Within ML-r2SCAN with hybrid band edges, the a-MgO/1L tungsten disulfide interface (remark: a learned potential made the glass; this method failed a lab check) is found to have a conduction band offset (MgO relative to WS₂) of 2.6 eV. Within ML-r2SCAN with hybrid band edges, the a-Al₀.₇Si₀.₃O₀.₆₆N₀.₆₆/silicon interface (remark: a learned potential made the glass; this method failed a lab check) is found to have a conduction band offset (Al₀.₇Si₀.₃O₀.₆₆N₀.₆₆ relative to Si) of 1.4 eV.